Learned estimates of DFT results for known or invented materials (not simulated directly)

HfScRh2 (Amm2)
functional: ML-DFT-r2SCAN
resistivity scaling figure of merit ρλ for the best axis: 9.9 ×10⁻¹⁶ Ω m²